Surrogate-model predictions (not first-principles results).

Formula; Symmetry; Method; Solar-weighted absorptance of an optically thick sample [%]
ZrAgZnIn; Pmmm; ML-r2SCAN meta-GGA; 47.4
SrLaPt2 intermetallic; P4/mmm; ML-r2SCAN meta-GGA; 48.0
DyCoGe2; Cmcm; ML-r2SCAN meta-GGA; 47.2
titanium palladium arsenide (Ti2PdAs2); P6_3/mmc; ML-r2SCAN meta-GGA; 46.2
Ta2SiRuW12Au3; P-6m2; ML-r2SCAN meta-GGA; 38.8
MoGa3 intermetallic; P4_2/mnm; ML-r2SCAN meta-GGA; 53.5
CaSn2AuZn intermetallic; P2_12_12; ML-r2SCAN meta-GGA; 41.4
yttrium tungsten phosphide (Y3W4P2); C2/m; ML-r2SCAN meta-GGA; 48.2
La6SnP2Se3; C2/m; ML-r2SCAN+rVV10; 65.7
Sr2Fe9Cu9Sn4 intermetallic; P2/c; ML-r2SCAN meta-GGA; 39.6
inverse perovskite Pr3SnN; -; ML-r2SCAN+rVV10; 50.7
Pd2Sn; C2/m; ML-r2SCAN meta-GGA; 36.2
RhIrCuIn intermetallic; F-43m; ML-r2SCAN meta-GGA; 38.4
yttrium gallium silicide (Y3Ga3Si2); Cmcm; ML-r2SCAN meta-GGA; 46.6
yttrium niobium germanide (YNb2Ge2); I4/mmm; ML-r2SCAN meta-GGA; 46.7
Nb3CTe3; P21/m; ML-r2SCAN meta-GGA; 50.5